Estimates, from a fitted model

# ML-estimated H_V [GPa]; ML-estimated polycrystalline bulk modulus [GPa]; ML-estimated enthalpy of formation [eV/atom]
Fe2 O12 Y5: 9.5 156 -3.15
Ca1 Fe2 Ge2: 4.66 84 -0.36
C1 Rh1 Ta2: 8.2 266 -0.59
Tl0.3Sb1.7Te3 (R-3m, no. 166): 0.63 36.9 -0.15
Mn0.15P2SiZn0.85: 8.8 87 -0.40
Ni0.9977Au0.0023: 1.08 187 -0.01
B2Pd: 15.4 225 -0.13
Rb1.9K0.1GeF6: 1.10 24.5 -2.99
Ge1 Mo1: 7.0 197 -0.20
Cr0.92Mo0.08Si2: 11.2 175 -0.30
Ir3 Sc1: 3.48 248 -0.62
Al1 Mo1 N1 (Cmcm, no. 63): 9.3 228 -0.77
Er1 Ga6: 3.15 72 -0.32
V2 Yb1 (Fd-3m, no. 227): 2.74 87 0.03
Bi1 Hf1: 2.38 90 -0.44
CeFe2Si2: 7.9 115 -0.60
Mn0.97Sb1.99As0.016V0.004O4: 2.55 47.3 -1.66
N2 Ru1: 29.3 339 0.26
Ho2.6La0.4NbO7: 8.7 138 -3.65
Mn1 O3 Ru1 (R-3c, no. 167): 8.7 184 -1.52
As5 Mn3 Sc2: 4.07 67 -0.77
B2 Fe1 Rh5 Ti2: 9.6 245 -0.66
B0.465C0.465Mn: 15.8 222 -0.31
Mg2Pt3Si: 8.4 166 -0.84
Ce1 Ge1 Rh3: 4.88 149 -0.83
Cr1 Ga4 Ho1: 4.09 92 -0.40
S2 Sn1 Sr2 Te2: 1.77 33.5 -1.39
Nb1 Se1: 4.61 142 -0.78
C3 Fe1 N2: 4.12 53 0.33
Ga5 Zn6: 3.52 71 -0.06
Hf1 In3 (I4/mmm, no. 139): 1.67 80 -0.22
Ag2 Bi1 Er1 Se4: 0.99 55 -0.79